Estimates, from a fitted model

# ML-estimated bandgap [electronvolts]; ML-estimated dielectric constant
CuMn0.15In0.85S2 (I-42d): 1.64 10.8
Cu1.75Ni0.25O: 2.41 7.8
Cs3Ta2CrS11: 1.55 8.2
RuSi0.75Sn0.25: 0.21 46.2
GeSb6Te9.65Se0.35: 0.37 205
GdB(SbS4)2: 2.04 14.3
Sc0.99Eu0.01PO4: 7.06 10.2
KAg2TeS6: 2.04 11.7
Sn0.4Cs1.6TeCl6 (Fm-3m): 2.63 6.8
Ga0.77In0.23P: 2.23 11.4
Rb4SiSe4: 2.83 7.2
Sm2Si2Pd2O11: 2.19 12.6
Sr2CdTe0.9W0.1O6: 3.81 15.2
Cs3Er1.94La0.06I9: 3.64 7.4
Fe0.8Sb2TeRu0.2: 0.19 34.6
Cr3.5Mn1.5O8: 1.92 12.4